Wherever a method is named below, the value is a machine-learned estimate of what it would give, not a calculation or measurement. Some random noise has been added.

Estimated segregation energy (final minus initial energy as the dopant leaves the semiconductor interior for the best interface site) for Re (hcp) on SiGe(100) with interstitial W at the interface (remark: an idealized interface) (ML-r2SCAN meta-GGA): about -2.91 eV.
The ML-r2SCAN meta-GGA data give the interfacial segregation energy (energy at the preferred interface site, taking the semiconductor interior as zero) for substitutional Al at the boundary between Si(111) and a film of Zr2Si (remark: an idealized interface) as -1.3 eV.
Next is B on the Si sublattice at the interface between WNi4 and Si(110) (remark: an idealized interface), where ML-r2SCAN meta-GGA puts the interface segregation energy (referenced to the dopant inside the semiconductor, negative if the best interface site attracts it) at about -0.93 eV.
At the ML-r2SCAN meta-GGA level, the interfacial dopant segregation energy for an interstitial Ru atom in the interfacial region of ScNiSi/Si(111) (remark: an idealized interface) is about -1.53 eV.
Within ML-r2SCAN meta-GGA, the best-site segregation energy for one Zn atom in place of a host Ge atom placed at the NiAs2 (relaxed from COD 9012572)-on-Ge(100) interface (remark: an idealized interface) comes to -0.7 eV.
For the segregation energy (minimum dopant energy over interface sites minus its energy within the semiconductor) of the Hf interstitial placed at the Er3Si5-on-Ge(100) interface (remark: an idealized interface), ML-r2SCAN meta-GGA yields -2.0 eV.
Modelling an interstitial Ta atom where alpha-FeSi2 meets Ge(100) (remark: an idealized interface) with ML-r2SCAN meta-GGA, one finds that the solute segregation energy (energy with the dopant at its preferred interface site less that with it in the semiconductor) is -3.9 eV.
